{"formula": "amorphous Hf0.56Y0.44O0.53N0.83", "xc": "ML-r2SCAN with HSE06's shift", "remark": "a learned potential made the glass; this method failed a lab check", "predicted Tauc gap [eV]": 3.0}
{"formula": "amorphous Ti0.53Si0.27Al0.2O1.29N0.41", "xc": "ML-r2SCAN with HSE06's shift", "remark": "a learned potential made the glass; this method failed a lab check", "predicted Tauc gap [eV]": 3.6}
{"formula": "amorphous MgO-HfO2-Ta2O5 (molar ratio 64.2:30.5:5.3)", "xc": "ML-r2SCAN with HSE06's shift", "remark": "a learned potential made the glass; this method failed a lab check", "predicted Tauc gap [eV]": 5.2}
{"formula": "amorphous Pb16Se61Te23", "xc": "ML-r2SCAN with HSE06's shift", "remark": "a learned potential made the glass; this method failed a lab check", "predicted Tauc gap [eV]": 0.9}
{"formula": "amorphous Sb67Sr12Te21", "xc": "ML-r2SCAN with HSE06's shift", "remark": "a learned potential made the glass; this method failed a lab check", "predicted Tauc gap [eV]": 0.5}
{"formula": "amorphous Se60Sb22As14P4", "xc": "ML-r2SCAN with HSE06's shift", "remark": "a learned potential made the glass; this method failed a lab check", "predicted Tauc gap [eV]": 1.4}
{"formula": "amorphous Al43Y30Si23B4 oxide", "xc": "ML-r2SCAN with HSE06's shift", "remark": "a learned potential made the glass; this method failed a lab check", "predicted Tauc gap [eV]": 6.2}
{"formula": "amorphous Si63Pb37 oxide", "xc": "ML-r2SCAN with HSE06's shift", "remark": "a learned potential made the glass; this method failed a lab check", "predicted Tauc gap [eV]": 4.3}
{"formula": "amorphous Mg0.75Si0.25O0.56N0.46", "xc": "ML-r2SCAN with HSE06's shift", "remark": "a learned potential made the glass; this method failed a lab check", "predicted Tauc gap [eV]": 3.7}
{"formula": "amorphous Si83Co13Hf4 oxynitride with 34% N", "xc": "ML-r2SCAN with HSE06's shift", "remark": "a learned potential made the glass; this method failed a lab check", "predicted Tauc gap [eV]": 4.2}
{"formula": "amorphous Ge40As28Te21Se11", "xc": "ML-r2SCAN with HSE06's shift", "remark": "a learned potential made the glass; this method failed a lab check", "predicted Tauc gap [eV]": 0.5}
{"formula": "amorphous Si0.43Sr0.3B0.27O0.67N0.6", "xc": "ML-r2SCAN with HSE06's shift", "remark": "a learned potential made the glass; this method failed a lab check", "predicted Tauc gap [eV]": 4.8}
{"formula": "amorphous La2O3-SiO2-TiO2 (molar ratio 53.8:32.3:13.8)", "xc": "ML-r2SCAN with HSE06's shift", "remark": "a learned potential made the glass; this method failed a lab check", "predicted Tauc gap [eV]": 4.9}
{"formula": "amorphous Si53Fe47 oxynitride with 11% N", "xc": "ML-r2SCAN with HSE06's shift", "remark": "a learned potential made the glass; this method failed a lab check", "predicted Tauc gap [eV]": 4.3}
{"formula": "amorphous SiO2-B2O3-GeO2 (molar ratio 52.8:22.7:24.5)", "xc": "ML-r2SCAN with HSE06's shift", "remark": "a learned potential made the glass; this method failed a lab check", "predicted Tauc gap [eV]": 6.4}
{"formula": "amorphous Se45Ta30In25", "xc": "ML-r2SCAN with HSE06's shift", "remark": "a learned potential made the glass; this method failed a lab check", "predicted Tauc gap [eV]": 1.6}
{"formula": "amorphous ZrO2/SiO2-doped HfO2 (11 mol% ZrO2 and 3 mol% SiO2)", "xc": "ML-r2SCAN with HSE06's shift", "remark": "a learned potential made the glass; this method failed a lab check", "predicted Tauc gap [eV]": 5.4}
{"formula": "amorphous Ta56N22Ti22 oxide", "xc": "ML-r2SCAN with HSE06's shift", "remark": "a learned potential made the glass; this method failed a lab check", "predicted Tauc gap [eV]": 4.1}
{"formula": "amorphous Sb44Te30Ta13As13", "xc": "ML-r2SCAN with HSE06's shift", "remark": "a learned potential made the glass; this method failed a lab check", "predicted Tauc gap [eV]": 0.6}
{"formula": "amorphous Ta2O5-BaO-La2O3 (24.6 mol% BaO and 6.1 mol% La2O3, balance Ta2O5)", "xc": "ML-r2SCAN with HSE06's shift", "remark": "a learned potential made the glass; this method failed a lab check", "predicted Tauc gap [eV]": 4.8}
{"formula": "amorphous SiO2-B2O3-CaO-Al2O3 (molar ratio 54.5:14.5:24.2:6.7)", "xc": "ML-r2SCAN with HSE06's shift", "remark": "a learned potential made the glass; this method failed a lab check", "predicted Tauc gap [eV]": 6.9}
{"formula": "amorphous TiO2-Al2O3-SiO2 (molar ratio 66.3:12.4:21.3)", "xc": "ML-r2SCAN with HSE06's shift", "remark": "a learned potential made the glass; this method failed a lab check", "predicted Tauc gap [eV]": 4.2}
{"formula": "amorphous Se56Si23Sb21", "xc": "ML-r2SCAN with HSE06's shift", "remark": "a learned potential made the glass; this method failed a lab check", "predicted Tauc gap [eV]": 1.5}
{"formula": "amorphous SiO2-Al2O3-SrO (molar ratio 67.9:25.8:6.3)", "xc": "ML-r2SCAN with HSE06's shift", "remark": "a learned potential made the glass; this method failed a lab check", "predicted Tauc gap [eV]": 6.4}